an ML model of a dielectric-dependent hybrid + SOC predicts that a β-(AlxGa1−x)2O3 (x = 0.375)/β-Al1.5In0.25Ga0.25O3 heterostructure on a (010) β-Al0.25Ga1.75O3 substrate (remark: this method failed a lab check) has a CBO (β-Al1.5In0.25Ga0.25O3 − β-Al0.75Ga1.25O3) of 0.2 eV.
an ML model of a dielectric-dependent hybrid + SOC gives a β-(AlxGa1−x)2O3 (x = 0.375)/β-AlxIn1−xGaO3 (x = 0.75) heterostructure on a (−201) β-Al0.25In0.25Ga1.5O3 substrate (remark: this method failed a lab check) a CBO (β-Al0.75In0.25GaO3 − β-Al0.75Ga1.25O3) of 0.0 eV.
an ML model of a dielectric-dependent hybrid + SOC gives a LaScxY1−xO3 (x = 0.5)/LaGaxSc1−xO3 (x = 0.5) heterostructure on a (001) BaSnO3 substrate (remark: this method failed a lab check) a CBO (LaGa0.5Sc0.5O3 − LaSc0.5Y0.5O3) of -0.2 eV.
an ML model of a dielectric-dependent hybrid + SOC predicts that a LaScO3/NaSbO3 heterostructure on a (001) SrTiO3 substrate (remark: this method failed a lab check) has a CBO (NaSbO3 − LaScO3) of -3.7 eV.
an ML model of a dielectric-dependent hybrid + SOC gives a LaAlxSc1−xO3 (x = 0.75)/NaxAg1−xNbO3 (x = 0.5) heterostructure on a (001) Sr0.5Pb0.5Sn0.75Ti0.25O3 substrate (remark: this method failed a lab check) a CBO (Na0.5Ag0.5NbO3 − LaAl0.75Sc0.25O3) of -2.8 eV.
an ML model of a dielectric-dependent hybrid + SOC gives a β-(AlxGa1−x)2O3 (x = 0.375)/β-Al1.25In0.25Ga0.5O3 heterostructure on a (001) β-Al1.5In0.25Ga0.25O3 substrate (remark: this method failed a lab check) a CBO (β-Al1.25In0.25Ga0.5O3 − β-Al0.75Ga1.25O3) of 0.0 eV.
an ML model of a dielectric-dependent hybrid + SOC predicts that Ba0.5Ca0.5Hf0.25Sn0.75O3/SrHf0.5Ti0.5O3 on LaGa0.25In0.75O3(001) (remark: this method failed a lab check) has a CBO (SrHf0.5Ti0.5O3 − Ba0.5Ca0.5Hf0.25Sn0.75O3) of 0.2 eV.
an ML model of a dielectric-dependent hybrid + SOC predicts that a Sr0.5Ca0.5Zr0.25Ti0.75O3/LaAlxSc1−xO3 (x = 0.5) heterostructure on a (001) SrTiO3 substrate (remark: this method failed a lab check) has a CBO (LaAl0.5Sc0.5O3 − Sr0.5Ca0.5Zr0.25Ti0.75O3) of 2.5 eV.
an ML model of a dielectric-dependent hybrid + SOC predicts that AgNbO3/Sr0.5Ca0.5SnO3 on PrScO3(001) (remark: this method failed a lab check) has a CBO (Sr0.5Ca0.5SnO3 − AgNbO3) of 0.9 eV.
an ML model of a dielectric-dependent hybrid + SOC gives a β-(InxGa1−x)2O3 (x = 0.125)/β-Al0.25In0.25Ga1.5O3 heterostructure on a (010) β-AlGaO3 substrate (remark: this method failed a lab check) a CBO (β-Al0.25In0.25Ga1.5O3 − β-In0.25Ga1.75O3) of 0.2 eV.
an ML model of a dielectric-dependent hybrid + SOC gives a Ba0.5Pb0.5Hf0.25Ti0.75O3/K0.5Na0.5Ta0.25Nb0.75O3 heterostructure on a (001) SrTiO3 substrate (remark: this method failed a lab check) a CBO (K0.5Na0.5Ta0.25Nb0.75O3 − Ba0.5Pb0.5Hf0.25Ti0.75O3) of -0.3 eV.
an ML model of a dielectric-dependent hybrid + SOC predicts that a Sr0.5Pb0.5Sn0.5Ti0.5O3/SrSnO3 heterostructure on a (001) AgNbO3 substrate (remark: this method failed a lab check) has a CBO (SrSnO3 − Sr0.5Pb0.5Sn0.5Ti0.5O3) of -0.7 eV.